The following values are all machine-learning estimates of the named functional's results, rather than calculations or measurements. Some random noise has been added.

System: the Ni(111)/Hf-ended orthorhombic perovskite-type SrHfO3(101) interface with 0.46 ML of S (remark: not checked against measurements); functional: ML-estimated r2SCAN; impurity-modified work of separation: 0.1 J/m2.
ML-estimated r2SCAN+rVV10 puts the separation energy per unit area (after relaxation, impurity kept on the side that minimizes the energy) for Ni(111)/monoclinic tungsten trioxide-type WO3(010) with F impurities at 8.1e14 cm⁻² between film and substrate (remark: this method failed a lab check: a work of adhesion's change between two substrates) at 0.90 J/m2.
Checked the ML-estimated r2SCAN+rVV10 relaxed separation work (lower of the values for leaving the impurity on the film or on the substrate) for Re(0001)/X1 oxyorthosilicate-type La2SiO5(-101) with 0.82 ML of F between film and substrate (remark: this method failed a lab check: a work of adhesion's change between two substrates) and got 1.45 J/m².
Q: What is the ML-estimated r2SCAN+rVV10 relaxed work of separation for the NiAl(110)/anti-CdI2-type Ta2C(01-12) interface with P at an areal density of 4.4 nm^-2 (remark: this method has passed no lab check, and failed one on pairs that react)? A: 2.3 J/m².
System: polar orthorhombic hafnia-type HfO2(210) coated with Pd(001), with C at 13.1 atoms per nm² at the boundary (remark: this method failed a lab check: a work of adhesion's change between two substrates); functional: ML-estimated r2SCAN+rVV10; work of separation after relaxation: about 1.4 J/m².
The ML-estimated r2SCAN+rVV10 work of adhesion (energy per area to part the interface into relaxed surfaces, leaving the impurity where the energy is lower) for the Ru(0001)/Pd-ended delafossite-type PdCoO2(0001) interface with 4.2 atoms of F per square nanometre (remark: this method has passed no lab check, and failed one on pairs that react) is 3.1 J/m².
The relaxed film-substrate work of separation obtained with ML-estimated r2SCAN+rVV10 for the Cu(111)/ZrO2(-111) (baddeleyite structure) interface with 2.3e14 atoms/cm² of N (remark: this method failed a lab check: a work of adhesion's change between two substrates) is 1.3 J/m².
According to ML-estimated r2SCAN, the relaxed work of separation (cost per unit area of detaching the film, with the impurity on the more favourable face) for the Sr(111)/N-ended Ta2N(-12-11) (ε-Fe2N structure) boundary decorated with 1.1e15 atoms/cm² of N (remark: not checked against measurements) equals 2.2 J/m².
For Sn(100) on α-MoB-type MoB(110) with 0.75 ML of S between them (remark: this method has passed no lab check, and failed one on pairs that react), ML-estimated r2SCAN+rVV10 gives the relaxed separation work (lower of the values for leaving the impurity on the film or on the substrate) as 0.60 J/m².
We report the ML-estimated r2SCAN separation energy per unit area (after relaxation, impurity kept on the side that minimizes the energy) for an interface holding 1.9e14 atoms/cm² of B between Bi(0001) and baddeleyite-type ZrO2(001) (remark: not checked against measurements) as 0.1 J/m².
The ML-estimated r2SCAN+rVV10 data give the interfacial work of separation for Cr(110) on Zr-ended 211 MAX-type Zr2SnC(0001) with 3.1 atoms of Mg per square nanometre between them (remark: this method has passed no lab check, and failed one on pairs that react) as 2.7 J/m2.
The predicted impurity-modified work of separation for Mo2C(111) (ζ-Fe2N structure) coated with TiN(001), with 6.8e14 atoms/cm² of O at the boundary (remark: not checked against measurements), using ML-estimated r2SCAN, is 0.9 J/m2.
Q: What is the ML-estimated r2SCAN relaxed work of separation (cost per unit area of detaching the film, with the impurity on the more favourable face) for NiAl(110) on Hf-ended SrHfO3(101) (orthorhombic perovskite structure) with 0.58 ML of N trapped beneath the film (remark: not checked against measurements)? A: 1.3 J/m².
Checked the ML-estimated r2SCAN work of separation (relaxed, with the impurity staying on whichever surface gives the lower energy) for the Pd(111)-on-Hf-ended orthorhombic perovskite-type SrHfO3(101) interface carrying Cr impurities at 3.0e14 cm⁻² (remark: not checked against measurements) and got 1.9 J/m².
When a layer of Ni(111) on a substrate of zircon-type ZrSiO4(101) with N impurities at 6.8e14 cm⁻² sandwiched between them (remark: not checked against measurements) is treated with ML-estimated r2SCAN, the relaxed separation work is 0.9 J/m2.
For the work of adhesion (energy per area to part the interface into relaxed surfaces, leaving the impurity where the energy is lower) for the Ta(110)/TiAl-ended Ti3AlN(001) (antiperovskite structure) interface after the addition of 0.56 ML of B (remark: not checked against measurements), the ML-estimated r2SCAN value is 4.7 J/m2.
If you need the film-substrate work of separation (including relaxation, with the impurity remaining on the surface where it is more stable) for Rh(001) deposited over F impurities at 9.2e14 cm⁻² on spinel-type ZnAl2O4(001) (remark: this method failed a lab check: a work of adhesion's change between two substrates), ML-estimated r2SCAN+rVV10 gives 0.8 J/m2.
Here the relaxed work of separation (impurity left on the energetically preferred surface) for the Bi(0001)-on-MnP-type NiSi(111) interface carrying S at an areal density of 11.4 nm^-2 (remark: this method has passed no lab check, and failed one on pairs that react) is given by ML-estimated r2SCAN+rVV10 as 0.63 J/m2.
